Ir(001) on AlF3(01−12) (rhombohedral trifluoride type)
functional: ML-r2SCAN+rVV10 with HSE06 band edges
n-SBH: 2.75 eV

triclinic ordered Ba1.5Sr1.5Si0.5Ge0.5O5 [P1]
functional: ML-r²SCAN
static dielectric constant κ: 16.7

NaSbO3/LaGa0.5Sc0.5O3 interface, coherently strained to (001)-oriented NaTa0.5Sb0.5O3
functional: an ML model of a dielectric-dependent hybrid + SOC
remark: this method failed a lab check
valence band offset of NaSbO3 with respect to LaGa0.5Sc0.5O3: -0.96 eV

rhombohedral SrMgGa4Te4S4 [R-3m]
functional: ML-r2SCAN+rVV10
modulus of rigidity: 17.4 GPa

Si-Al-O-N glass (cation ratio Si:Al = 58:42, N/(N+O) = 0.67)
functional: ML-r2SCAN+rVV10
remark: a learned potential made the glass
energy of formation: -1.76 eV atom⁻¹

orthorhombic Ru2Ga [Cmcm]
functional: ML-r²SCAN
modulus of rigidity: 108 GPa

Hf7Zr7GeTe7Se2S35 [P-1]
functional: ML-r2SCAN+rVV10
bulk elastic modulus: 30.8 GPa

NaNbO3 [R3c]
functional: ML-DD-r2SCANH with spin-orbit coupling
estimated band gap Eg: 5.07 eV